These calculated values have been blurred a little, so none is exact

According to approximate hybrid DFT (HSE06), the N-Cl pair (NO–ClO) in β-Ga<sub>2</sub>O<sub>3</sub> has a transition level below conduction band (+1/0) of 2.55 eV.